Approximate values from a learned model (not simulated directly):

[ML-HSE06] NaLi2(SeO4)2(OH)2 [#12], (100)-oriented surface, from the bulk band edges: ionisation energy = 8.8 eV
[ML-r²SCAN] Ba2Al2O5 [#46], (310)-oriented surface, from the bulk band edges: ionisation energy = 4.2 eV
[ML-HSE06] RbBaNbS4 [P21/m], (110) surface, from the bulk band edges: ionisation energy = 6.1 eV
[ML-HSE06] Sr2OSe [Pmmn], (001) surface, from the bulk band edges: ionisation energy = 4.6 eV
[ML-r²SCAN] ordered Ti0.125Hf0.875O2 [#71], (100)-oriented surface, from the bulk band edges: ionisation energy = 6.8 eV
[ML-r²SCAN+rVV10] PdS2O5 [#15], (110)-oriented surface, from the bulk band edges: ionisation energy = 6.0 eV
[ML-r²SCAN] Ac2Ta2O7Cl2 [#12], (111)-oriented surface, from the bulk band edges: ionisation energy = 6.8 eV
[ML-HSE06] copper antimony disulfide (CuSbS2) [#62], (012)-oriented surface, from the bulk band edges: ionisation energy = 5.4 eV
[ML-r²SCAN] K3Na3SrIn2S7 [#62], (101)-oriented surface, from the bulk band edges: ionisation energy = 4.5 eV
[ML-HSE06] Cu2MgIn2S5 [C2221], (310) surface, from the bulk band edges: ionisation energy = 5.9 eV
[ML-r²SCAN] Be8Al7Ge7CN23 [#12], (11-1)-oriented surface, from the bulk band edges: ionisation energy = 6.1 eV
[ML-HSE06] Fe6IrO12 [#148], (10-11)-oriented surface, from the bulk band edges: ionisation energy = 7.2 eV
[ML-HSE06] BaAlP2O7 [#15], (110)-oriented surface, from the bulk band edges: ionisation energy = 6.3 eV
[ML-HSE06] Ga31BiAs8P24 [R3m], (0001) surface, from the bulk band edges: ionisation energy = 4.8 eV
[ML-r²SCAN] CuHf6O13 [P-1], (001) surface, from the bulk band edges: ionisation energy = 6.7 eV
[ML-r²SCAN] Sr2HfO4 [#142], (100)-oriented surface, from the bulk band edges: ionisation energy = 4.7 eV
[ML-HSE06] magnesium chloride (MgCl2) [#164], (10-13)-oriented surface, from the bulk band edges: ionisation energy = 9.2 eV
[ML-r²SCAN] Cu2CdSnTe4 [#31], (110)-oriented surface, from the bulk band edges: ionisation energy = 4.7 eV
[ML-r²SCAN+U] Yb(BF4)2 [#15], (11-1)-oriented surface, from the bulk band edges: ionisation energy = 5.3 eV
[ML-r²SCAN+U] Fe10O11 [#2], (010)-oriented surface, from the bulk band edges: ionisation energy = 4.4 eV
[ML-r²SCAN+U] NiAl2S4 [#74], (010)-oriented surface, from the bulk band edges: ionisation energy = 6.1 eV
[ML-HSE06] Li2TlBi3S6 [#146], (10-14)-oriented surface, from the bulk band edges: ionisation energy = 5.0 eV
[ML-r²SCAN] ZrZnPdO5 [#15], (001)-oriented surface, from the bulk band edges: ionisation energy = 6.3 eV
[ML-HSE06] RbZnInAs2 [#12], (20-1)-oriented surface, from the bulk band edges: ionisation energy = 3.5 eV
[ML-HSE06] Pb6Cu2S7 [#148], (0001)-oriented surface, from the bulk band edges: ionisation energy = 4.9 eV
[ML-HSE06] ZnAl2SnO6 [C2/m], (100) surface, from the bulk band edges: ionisation energy = 7.7 eV
[ML-HSE06] SrGa2SiO3N2 [#19], (010)-oriented surface, from the bulk band edges: ionisation energy = 6.5 eV
[ML-HSE06] Zn2SiS4 [#82], (110)-oriented surface, from the bulk band edges: ionisation energy = 7.7 eV
[ML-r²SCAN] Zn3WO6 [#205], (210)-oriented surface, from the bulk band edges: ionisation energy = 7.1 eV
[ML-r²SCAN] Li3SeCl [Pm-3m], (110) surface, from the bulk band edges: ionisation energy = 4.8 eV
[ML-HSE06] MgHgO2 [R-3m], (10-14) surface, from the bulk band edges: ionisation energy = 6.8 eV
[ML-HSE06] CsMgSb [#129], (110)-oriented surface, from the bulk band edges: ionisation energy = 3.3 eV